Machine-learning estimates, not calculations

Task: estimate the ML-predicted r²SCAN+rVV10 result for rhombohedral Ba3P2O8 (0001) on an orthorhombic BiTaO4 (010) substrate.
Answer: work of separation 0.7 J/m²

Q: What does ML-predicted r²SCAN+rVV10 give for orthorhombic SrRuO3 (010) on a tetragonal SrZnF4 (001) substrate (remark: this method failed a lab check: work of separation)?
A: The work of separation is 1.4 J/m².

Task: estimate the ML-predicted r²SCAN+rVV10 result for trigonal TiSe2 (0001) on a cubic PbSe (110) substrate (remark: this method failed a lab check: work of separation).
Answer: work of separation 0.4 J/m²

Task: estimate the ML-predicted r²SCAN+rVV10 result for a film of Au (001) on TiAl-terminated Ti3AlC (111) (remark: this method has passed no lab check, and failed one on pairs that react).
Answer: work of separation 3.9 J/m²